Surrogate-model predictions

estimated r2SCAN+rVV10 predicts that Cu3Au(111) on TaSi2(10−11) (C40 structure) (remark: this method has passed no lab check, and failed one on pairs that react) has an interface separation energy of 2.95 J/m².

estimated r2SCAN+rVV10 gives YB12(110) with an Al(110) overlayer a work of separation per unit area of 2.38 J/m².

estimated r2SCAN+rVV10 predicts that TaN(001) (rock salt structure) with a Pd(001) overlayer (remark: this method has passed no lab check, and failed one on pairs that react) has an interface separation energy of 3.73 J/m².

estimated r2SCAN+rVV10 gives NbPd3(112) with a HfIr3(111) overlayer a work of separation per unit area of 5.3 J/m².

estimated r2SCAN+rVV10 gives Pnma FeB(001) on Fm-3m Cu(110) a work of separation per unit area of 2.91 J/m².

estimated r2SCAN+rVV10 gives HfSiO4(101) with a Nb5B6(010) overlayer (remark: this method failed a lab check: work of separation) a work of separation per unit area of 2.27 J/m².

estimated r2SCAN+rVV10 gives WC-terminated W2C(110) (ζ-Fe2N structure) with an Al(001) overlayer (remark: this method has passed no lab check, and failed one on pairs that react) an interface separation energy of 3.35 J/m².

estimated r2SCAN+rVV10 predicts that YNi2(100) with a VP(10-10) overlayer has a work of separation per unit area of 3.28 J/m².

estimated r2SCAN+rVV10 gives TaB2(0001) with a ScPt3(111) overlayer a work of separation per unit area of 4.87 J/m².

estimated r2SCAN+rVV10 gives IrO2(101) (rutile structure) with a RuAl(110) overlayer (remark: this method has passed no lab check, and failed one on pairs that react) an interface separation energy of 3.66 J/m².

estimated r2SCAN+rVV10 predicts that Zn(0001) on ZrN(110) (rock salt structure) (remark: this method has passed no lab check, and failed one on pairs that react) has an interface separation energy of 2.23 J/m².

estimated r2SCAN+rVV10 gives SrMg(111) with an Al(111) overlayer a work of separation per unit area of 1.5 J/m².

estimated r2SCAN+rVV10 predicts that ZnAl2Se4(001) with a RuS2(100) overlayer has a work of separation per unit area of 1.03 J/m².

estimated r2SCAN+rVV10 gives Fm-3m HfN(100) on Pna21 MgSiN2(100) (remark: this method failed a lab check: work of separation) a work of separation per unit area of 2.17 J/m².

estimated r2SCAN+rVV10 gives Ca3SnO(110) with a Pt2Ge(10-11) overlayer (remark: this method failed a lab check: work of separation) a work of separation per unit area of 2.49 J/m².

estimated r2SCAN+rVV10 gives N-terminated TaN(0001) (tungsten carbide structure) with a Be(0001) overlayer (remark: this method has passed no lab check, and failed one on pairs that react) an interface separation energy of 4.31 J/m².